# Output of a DFT surrogate for materials that may not exist

amorphous Si$_{0.76}$B$_{0.13}$Zr$_{0.11}$O$_{x}$ by ML-r2SCAN+rVV10 (remark: a learned potential made the glass) -> average bond length 1.645 angstrom
amorphous C57H23Zr20 at 2.089 g/cm³ by ML-r2SCAN+rVV10 (remark: a learned potential made the glass) -> average bond length 1.848 angstrom